Surrogate-model predictions for materials that may not exist (not simulated directly):

[ML-r2SCAN meta-GGA] Hf4TaZn5Pt18 in #123, (111)-oriented surface: γ_surf = 2.05 J m⁻²
[ML-r2SCAN meta-GGA] CaCuSi2 in #63, (001)-oriented surface: γ_surf = 1.03 J m⁻²